# A fitted model's guesses for real and hypothetical materials

[ML-r2SCAN+rVV10] RbCl(100) (Fm-3m)/Nb2O5(111) (C2/c) (remark: this method failed a lab check): work of separation per unit area = 0.42 J m⁻²
[ML-r2SCAN+rVV10 with HSE06 band edges] Bi(0001)/SiO2(001) (α-cristobalite type) interface: Schottky barrier to the conduction band = 3.04 eV